Estimated by a model fitted to DFT

When Pm-3m TiRu(110) on F-43m SiGe(110) is calculated with surrogate r²SCAN+rVV10 (remark: this method failed a lab check: work of separation), the work of separation is 3.72 J/m². We ran surrogate r²SCAN+rVV10 on Pm-3m ZrIr3(100) on P42/mnm IrO2(110) and found that its work of separation is 3.88 J/m². When P42/mnm V8N(100) on Pnnm PtGe2(110) is calculated with surrogate r²SCAN+rVV10, the work of separation is 4.44 J/m². When Nb3Ge (111) [Pm-3n]/Nb3Au (111) [Pm-3n] is calculated with surrogate r²SCAN+rVV10, the work of separation is 4.71 J/m².